Estimates from a network trained on simulations for known or invented materials (not simulated directly).

compound & space group & method & remark & result \\
\hline
TlNbO$_3$(100) surface & Fd$\bar{3}$m & ML-r²SCAN+rVV10 & - & specific surface energy 0.77 J m⁻² \\
Cmcm TiSi2(010) on R-3m B(10-11) & - & ML-r²SCAN+rVV10 with HSE06 band edges & this method failed a lab check & n-type Schottky barrier 1.38 eV \\